ML-r2SCAN gives Ti3Co4In (space group P4/mmm) an intraband plasma frequency of 3.07 eV.